Estimates for ideal, clean interfaces

With ML-r2SCAN+rVV10, we obtain for NdZn(111) (Pm3̄m)/V₅Si₃(101) (I4/mcm) an ideal work of separation of 3.16 J m-2.

Calculations on YSF(101̄0) (P6₃/mmc)/BeTe(110) (F4̄3m) with ML-r2SCAN+rVV10 yield an ideal work of separation of 0.7 J m-2.

With ML-r2SCAN+rVV10, we obtain for Re(101̄0) (P6₃/mmc)/HfO₂(111) (Fm3̄m) (remark: this method failed a lab check: work of separation) an ideal work of separation of 1.41 J m-2.

With ML-r2SCAN+rVV10, we obtain for Ni₃Sn₄(001) (C2/m)/SrS₂(001) (I4/mcm) (remark: this method failed a lab check: work of separation) an ideal work of separation of 1.57 J m-2.

Calculations on P63/mmc Ti2AlC(0001) on R-3m KPrS2(10-14) with ML-r2SCAN+rVV10 (remark: this method failed a lab check: work of separation) yield an ideal work of separation of 1.54 J m-2.

Calculations on Ga(001) (Cmce)/IrGe(001) (Pnma) with ML-r2SCAN+rVV10 yield an ideal work of separation of 2.19 J m-2.

Calculations on Nb₃Pt(110) (Pm3̄n)/ZnSnSb₂(110) (I4̄2d) with ML-r2SCAN+rVV10 (remark: this method failed a lab check: work of separation) yield an ideal work of separation of 2.8 J m-2.

Calculations on P42/mnm RuIn3(001) on Pnma ScAlO3(001) with ML-r2SCAN+rVV10 yield an ideal work of separation of 0.78 J m-2.

Calculations on CaHI(001) (P4/nmm)/KInTe₂(211) (I4/mcm) with ML-r2SCAN+rVV10 yield an ideal work of separation of 0.19 J m-2.

Calculations on Ta₂GaC(0001) (P6₃/mmc)/Co₂Al₉(101) (P2₁/c) with ML-r2SCAN+rVV10 yield an ideal work of separation of 4.46 J m-2.

Calculations on Pt(111) (Fm3̄m)/CuAlO₂(011̄2) (R3̄m) with ML-r2SCAN+rVV10 (remark: this method failed a lab check: work of separation) yield an ideal work of separation of 1.43 J m-2.

With ML-r2SCAN+rVV10, we obtain for Cmce CoGe2(110) on Fm-3m CaF2(110) (remark: this method failed a lab check: work of separation) an ideal work of separation of 0.52 J m-2.

Calculations on TiSi(110) (Pnma)/Na₂S₅(011) (Pnma) with ML-r2SCAN+rVV10 (remark: this method failed a lab check: work of separation) yield an ideal work of separation of 1.69 J m-2.

Calculations on ScB₂(0001) (P6/mmm)/Ti₃AlN(100) (Pm3̄m) with ML-r2SCAN+rVV10 yield an ideal work of separation of 4.88 J m-2.

With ML-r2SCAN+rVV10, we obtain for P-3m1 TiSe2(0001) on I41/amd ScVO4(100) (remark: this method failed a lab check: work of separation) an ideal work of separation of 0.32 J m-2.

Calculations on Cmcm CaTi2O4(001) on Pnma Ir2Si(001) with ML-r2SCAN+rVV10 yield an ideal work of separation of 2.11 J m-2.

Calculations on P63/mmc Cd(0001) on P6/mmm CoSn(0001) with ML-r2SCAN+rVV10 yield an ideal work of separation of 2.08 J m-2.

Calculations on ZrTe(112̄0) (P6̄m2)/PtIn₂(111) (Fm3̄m) with ML-r2SCAN+rVV10 yield an ideal work of separation of 1.25 J m-2.

Calculations on Cc Cu2GeSe3(010) on F-43m SiGe(110) with ML-r2SCAN+rVV10 yield an ideal work of separation of 1.99 J m-2.

With ML-r2SCAN+rVV10, we obtain for CuAu(101)/α-MoB-type WB(110) (remark: this method has passed no lab check, and failed one on pairs that react) an ideal work of separation of 2.7 J m-2.

Calculations on Tl(0001)/rock salt-type HfC(110) with ML-r2SCAN+rVV10 (remark: this method has passed no lab check, and failed one on pairs that react) yield an ideal work of separation of 1.97 J m-2.

Calculations on P63/mmc Ti2GaN(0001) on R-3 ZnGeO3(0001) with ML-r2SCAN+rVV10 (remark: this method failed a lab check: work of separation) yield an ideal work of separation of 2.65 J m-2.

Calculations on Bi₃Se₄(0001) (R3̄m)/MoSi₂(001) (I4/mmm) with ML-r2SCAN+rVV10 yield an ideal work of separation of 0.97 J m-2.

Calculations on Zn₂V₂O₇(110) (C2/m)/InGaO₃(0001) (P6₃/mmc) with ML-r2SCAN+rVV10 yield an ideal work of separation of 1.48 J m-2.